Estimates for ideal, clean interfaces

compound & theory & remark & work of separation [J/m²] \\
\hline
YbPd(110) (Pm$\bar{3}$m) on a PtCoO$_{2}$(0001) (R$\bar{3}$m) substrate & ML-estimated r2SCAN+rVV10 & - & 4.24 \\
NiB(110) (Cmcm) on a NbC(100) (Fm$\bar{3}$m) substrate & ML-estimated r2SCAN+rVV10 & - & 2.43 \\
Fd-3m MgCu2(111) on P-6m2 WN(10-10) & ML-estimated r2SCAN+rVV10 & - & 1.93 \\
Pr$_{2}$O$_{2}$S(0001) (P$\bar{3}$m1) on a TlInTe$_{2}$(110) (I4/mcm) substrate & ML-estimated r2SCAN+rVV10 & - & 0.5 \\
P63mc CdS(10-10) on R-3m SmSI(0001) & ML-estimated r2SCAN+rVV10 & - & 0.23 \\
GeO$_{2}$(100) (P4$_{2}$/mnm) on a RbO(001) (Immm) substrate & ML-estimated r2SCAN+rVV10 & - & 0.52 \\
NiSi$_{2}$(111) with a Pt$_{3}$Sn(111) overlayer & ML-estimated r2SCAN+rVV10 & this method has passed no lab check, and failed one on pairs that react & 3.08 \\
YVO$_{4}$(110) with an Au(111) overlayer & ML-estimated r2SCAN+rVV10 & this method failed a lab check: a work of adhesion's change between two substrates & 0.5 \\
LaNi$_{2}$(110) (Fd$\bar{3}$m) on an YSe(100) (Fm$\bar{3}$m) substrate & ML-estimated r2SCAN+rVV10 & - & 1.55 \\
P63/mmc C(0001) on P63mc GaN(0001)A & ML-estimated r2SCAN+rVV10 & this method failed a lab check: work of separation & 0.49 \\
Tm(10$\bar{1}$1) (P6$_{3}$/mmc) on a TaB$_{2}$(10$\bar{1}$1) (P6/mmm) substrate & ML-estimated r2SCAN+rVV10 & - & 3.48 \\
HfH$_{2}$(101) (I4/mmm) on a MoN(11$\bar{2}$0) (P6$_{3}$mc) substrate & ML-estimated r2SCAN+rVV10 & - & 3.54 \\
YZn(110) (Pm$\bar{3}$m) on a Rb$_{2}$Se(111) (Fm$\bar{3}$m) substrate & ML-estimated r2SCAN+rVV10 & this method failed a lab check: work of separation & 0.66 \\
NbIr(101) (P4/mmm) on a MoO$_{2}$(010) (P2$_{1}$/c) substrate & ML-estimated r2SCAN+rVV10 & - & 2.77 \\
TiC(100) (Fm$\bar{3}$m) on a NiSb$_{2}$(010) (Pnnm) substrate & ML-estimated r2SCAN+rVV10 & - & 1.05 \\
PrScO$_{3}$(001) (Pnma) on a CaMg$_{2}$As$_{2}$(10$\bar{1}$1) (P$\bar{3}$m1) substrate & ML-estimated r2SCAN+rVV10 & - & 0.99 \\